compound & symmetry & theory & electron effective mass [m_e] \\
\hline
CdMnO$_6$Te & P$\bar{3}$1c, trigonal & ML-r2SCAN+U & 2.63 \\
CrLi$_4$O$_6$Pt & C2, monoclinic & ML-r2SCAN & 10.3 \\
Sr$_3$P$_2$ (strontium phosphide) & I$\bar{4}$2d, tetragonal & ML-r2SCAN+rVV10 & 0.39 \\
KO$_6$Rb$_3$Se$_2$ & P$\bar{3}$m1, trigonal & ML-r2SCAN+U & 1.96 \\
BaPO$_4$·H$_2$O & P2$_1$/c, monoclinic & ML-r2SCAN & 0.63 \\
Bi$_2$Cs$_{14}$Mo$_7$O$_{31}$Rb$_7$ & P2$_1$, monoclinic & ML-r2SCAN & 6.5 \\
Ba3Fe2TeO9 & P63mc & ML-r2SCAN+U & 5.5 \\
Sr$_2$YTaO$_6$ (strontium yttrium tantalate) & C2/m, monoclinic & ML-r2SCAN & 0.76 \\
As$_3$Fe$_3$O$_{13}$Pb & C2, monoclinic & ML-r2SCAN+U & 15.0 \\
Ag$_2$CsNaTe$_2$ & P$\bar{3}$m1, trigonal & ML-r2SCAN+rVV10 & 0.119 \\
C12H16CoCl6O2Cr2 & P-1 & ML-r2SCAN+rVV10 & 24.3 \\
AsS$_6$Y$_3$ & Cmc2$_1$, orthorhombic & ML-r2SCAN+rVV10 & 1.15 \\
BiGaO$_3$ & Pbcm, orthorhombic & ML-r2SCAN+U & 0.48 \\
Mg$_2$Na$_3$NpS$_6$ & C2/m, monoclinic & ML-r2SCAN & 6.8 \\
P12H10C6N2O & Pm & ML-r2SCAN+rVV10 & 2.34 \\
O$_6$Pd$_2$Zn$_3$ & C2/c, monoclinic & ML-r2SCAN & 1.35 \\